Properties predicted by machine learning for known or invented materials.

Calculations on amorphous Si61Ti29La10 oxynitride with 24% N with ML-r2SCAN (remark: a learned potential made the glass) yield a formation energy of -2.54 eV/atom.
Calculations on a-Ge–As–Sb–Te (28 at.% Ge, 11 at.% As, 58 at.% Sb and 3 at.% Te) with ML-r2SCAN+D3 (remark: a learned potential made the glass) yield a formation energy of 0.01 eV/atom.
With ML-r2SCAN+D3, we obtain for a-Sb–Te–Se–S (22 at.% Sb, 32 at.% Te, 20 at.% Se and 26 at.% S) (remark: a learned potential made the glass) a formation energy of -0.05 eV/atom.
With ML-r2SCAN, we obtain for amorphous silicon titanium oxide (Ti/(Si+Ti) = 0.46) (remark: a learned potential made the glass) a formation energy of -2.94 eV/atom.
With ML-r2SCAN, we obtain for a-Sr-Si-Ta-O-N (cation ratio Sr:Si:Ta = 53:32:15, N/(N+O) = 0.18) (remark: a learned potential made the glass) a formation energy of -2.81 eV/atom.
With ML-r2SCAN, we obtain for a-Si-Al-O-N (cation ratio Si:Al = 50:50, N/(N+O) = 0.39) (remark: a learned potential made the glass) a formation energy of -2.22 eV/atom.
With ML-r2SCAN, we obtain for a-Si0.67Y0.33Ox (remark: a learned potential made the glass) a formation energy of -3.20 eV/atom.
With ML-r2SCAN, we obtain for amorphous Si61Mg28Y11 oxynitride with 18% N (remark: a learned potential made the glass) a formation energy of -2.65 eV/atom.
Calculations on amorphous As93Ta7 oxide with ML-r2SCAN (remark: a learned potential made the glass) yield a formation energy of -1.87 eV/atom.
With ML-r2SCAN, we obtain for a-Si0.54Y0.29Al0.17Ox (remark: a learned potential made the glass) a formation energy of -3.21 eV/atom.
With ML-r2SCAN+D3, we obtain for a-Ga–Se (7 at.% Ga and 93 at.% Se) (remark: a learned potential made the glass) a formation energy of -0.01 eV/atom.
With ML-r2SCAN+D3, we obtain for a-As–Sb–Te (28 at.% As, 56 at.% Sb and 16 at.% Te) (remark: a learned potential made the glass) a formation energy of 0.02 eV/atom.
With ML-r2SCAN+D3, we obtain for amorphous As17Ge15S68 (remark: a learned potential made the glass) a formation energy of -0.15 eV/atom.
Calculations on a-Ge–Se (22 at.% Ge and 78 at.% Se) with ML-r2SCAN+D3 (remark: a learned potential made the glass) yield a formation energy of -0.10 eV/atom.
Calculations on a-SiAlOx (Si:Al = 81:19) with ML-r2SCAN (remark: a learned potential made the glass) yield a formation energy of -2.93 eV/atom.
With ML-r2SCAN, we obtain for a-SiScOx (Si:Sc = 88:12) (remark: a learned potential made the glass) a formation energy of -2.99 eV/atom.
Calculations on a-Si-Al-O-N (cation ratio Si:Al = 67:33, N/(N+O) = 0.13) with ML-r2SCAN (remark: a learned potential made the glass) yield a formation energy of -2.68 eV/atom.
Calculations on a-As–Te–Se (31 at.% As, 60 at.% Te and 9 at.% Se) with ML-r2SCAN+D3 (remark: a learned potential made the glass) yield a formation energy of 0.11 eV/atom.
With ML-r2SCAN+D3, we obtain for amorphous silicon-selenium (10 at.% Si and 90 at.% Se) (remark: a learned potential made the glass) a formation energy of -0.05 eV/atom.
With ML-r2SCAN+D3, we obtain for a-Si–As–Te–Se (27 at.% Si, 30 at.% As, 15 at.% Te and 28 at.% Se) (remark: a learned potential made the glass) a formation energy of -0.10 eV/atom.
With ML-r2SCAN, we obtain for a-Mg0.62Ta0.28La0.1Ox (remark: a learned potential made the glass) a formation energy of -2.99 eV/atom.
With ML-r2SCAN, we obtain for a-Y-Si-O-N (cation ratio Y:Si = 51:49, N/(N+O) = 0.36) (remark: a learned potential made the glass) a formation energy of -2.67 eV/atom.
With ML-r2SCAN+D3, we obtain for a-Ga–Ge–Sb–Se (17 at.% Ga, 6 at.% Ge, 17 at.% Sb and 60 at.% Se) (remark: a learned potential made the glass) a formation energy of -0.37 eV/atom.
Calculations on a-Ga-Ta-O-N (cation ratio Ga:Ta = 73:27, N/(N+O) = 0.21) with ML-r2SCAN (remark: a learned potential made the glass) yield a formation energy of -2.10 eV/atom.